compound	space group	system	functional	remark	result
Ag(001) on spinel-structured ZnGa2O4(001)	-	-	ML-r²SCAN+rVV10 with HSE06 band edges	-	electron barrier 1.02 eV
IrBe on ZrO2, with 7 interfacial O atoms per nm²	-	-	ML-r²SCAN	a learned potential made the glass	unrelaxed work of separation 3.67 J/m²
bilayer Ca3Cu2O4I2	-	-	ML-r²SCAN+rVV10	this method failed a lab check	work of separation 0.284 J/m²
non-crystalline As40Se15Ge5Ta40	-	-	ML-r²SCAN+rVV10	a learned potential made the glass	Young's modulus 81 GPa
NiZn/SiGe(110) metal-semiconductor junction	-	-	ML-r²SCAN	-	interface energy 0.52 J/m²
Al10CaZn6GeO24	C2	-	ML-r²SCAN	-	estimated band gap 4.04 eV
Nb3Ru on amorphous HfO2 with 4.5 O/nm² between them	-	-	ML-r²SCAN	a learned potential made the glass; this method failed a lab check	effective work function 4.09 eV
RuSe2O6	P21/c	-	ML-r²SCAN	-	hole mass 4.7 m_e
Sr-Sc-Rh compound SrSc2Rh	P4/mmm	single Sc ↔ Sr site swap, charge: 0	ML-r²SCAN	-	energy to exchange two nearby atoms 1.10 eV
CuS/Ga2AsP(110) metal-semiconductor junction	-	-	ML-r²SCAN	-	interface energy 0.40 J/m²
amorphous Si26Te54Se20	-	-	ML-r²SCAN+rVV10	a learned potential made the glass	density 4.33 g/cm³
La2Co5B4 (lanthanum cobalt boride)	C2/m	(131) facet	ML-RPBE	-	adsorption energy of N by RPBE -1.33 eV
Cu-Be compound CuBe4	I-4m2	-	ML-r²SCAN	-	shear modulus 117 GPa
Im-3m Nb(111) on R-3 MgTiO3(0001)	-	-	ML-r²SCAN+rVV10 with HSE06 band edges	this method failed a lab check	electron barrier 0.68 eV
Mg6PdIn2	P4/mnc	-	ML-r²SCAN	-	plasma frequency 5.53 eV
KPrSnSe3 (potassium praseodymium tin selenide)	C2	-	ML-HSE	4f levels left out	estimated band gap 1.93 eV
Ni9Al6Si10 (nickel aluminum silicide)	P21	-	ML-r²SCAN	-	estimated band gap 0.00 eV
Zr3NiC (zirconium nickel carbide)	Cmcm	-	ML-r²SCAN	-	resistivity at 300 K 69 μΩ cm
amorphous Hf51Ta25Ti24 oxide	-	-	ML-r²SCAN+rVV10	a learned potential made the glass	Young's modulus 127 GPa
Pbcn W2C(010) on P-3m1 Pr2O2Se(0001)	-	-	ML-r²SCAN+rVV10 with HSE06 band edges	this method failed a lab check; 4f levels left out	electron barrier 0.89 eV
La-Y-Sc compound La12Y3Sc	C2/m	neutral scandium vacancy, Sc-rich regime	ML-r²SCAN	-	defect formation energy 1.14 eV
Ba5P3O	I4/mcm	-	ML-r²SCAN	-	energy of formation -1.62 eV per atom
amorphous C94Hf6 oxynitride with 34% N	-	-	ML-r²SCAN+rVV10	a learned potential made the glass	density 3.77 g/cm³
non-crystalline 62TeO2–36SiO2–2PbO (mol%)	-	-	ML-r²SCAN	a learned potential made the glass	static dielectric constant 13.4